{"compound": "NaCl (100) covered by ScAlN₂ (010) [wurtzite (10-10)]", "method": "ML-r²SCAN+rVV10", "remark": "this method failed a lab check", "interfacial work of separation [J m-2]": 0.7}